Estimated by a model fitted to DFT

formula & symmetry & case & method & remark & (0/1−) defect level above the top of the valence band [eV] \\
\hline
wurtzite AlN & No. 186 & Mn interstitial defect paired with Zr at the Al position & ML-predicted hybrid DFT (HSE06) & shallow levels aren't counted & 5.04 \\